# Values estimated by a neural network (not first-principles results)

We ran ML-DFT-r2SCAN on tetragonal Ir2VC (P4/mmm, no. 123) and found that its states at the Fermi level is 0.53 per eV per atom.

We ran ML-DFT-r2SCAN on monoclinic Sc2TiMn3S3 (C2/m, no. 12) and found that its estimated band gap with spin-orbit coupling is 0.0 eV.

We ran ML-DFT-r2SCAN on Zr5BaMg3 (P63/mcm) and found that its resistivity times mean free path along best axis is 18 ×10⁻¹⁶ Ω m².

When trigonal BaSiTeO6 (P312, no. 149) is calculated with ML-DFT-r2SCAN, the vibrational free energy (600 K) is -23 meV/atom.

We ran ML-DFT-r2SCAN on Al2La3Ag4 (P21/c) and found that its resistivity times mean free path along worst axis is 30 ×10⁻¹⁶ Ω m².

We ran ML-r²SCAN+rVV10 on Ba5P2 (C2/c) and found that its states at the Fermi level is 0.50 per eV per atom.

When MgO(100)/InGaP2(112) [zincblende (110)] is calculated with ML-r²SCAN+rVV10 with HSE06 band edges, the conduction offset (film less substrate) is 3.2 eV.

When amorphous Zr–Si–O–N (20.5 at.% Zr, 17.5 at.% Si, 34.1 at.% O and 27.9 at.% N) is calculated with ML-r²SCAN+rVV10 (remark: a learned potential made the glass), the mean bond length is 2.00 Å.

When rhombohedral Sr2Gd2O5 (R3, no. 146) is calculated with ML-r²SCAN+U, the magnetisation is 0.01 T.

When Hf2Mn5Ge4SO20 (C2/m) is calculated with ML-DFT-r2SCAN, the mean field temperature is 167 K.

When rhombohedral CoPtGe2 (R-3m, no. 166) is calculated with ML-DFT-r2SCAN, the largest spin moment within a sphere is 0.7 μB.

We ran ML-DFT-r2SCAN on triclinic NdHf4Nb2Zn5Mo (P-1, no. 2) and found that its volume is 19 Å³ per atom.